Task: estimate the ML-r²SCAN+U result for Bi6Fe2Sn3O18 (Cm).
Answer: E(lowest non-FM order) − E(FM) -100 meV per magnetic atom

Task: estimate the ML-r²SCAN+rVV10 shifted to the HSE06 gap result for Tl<sub>2</sub>CdBr<sub>2</sub>F<sub>2</sub> (Ama2).
Answer: n<sub>c</sub>(589 nm) 2.07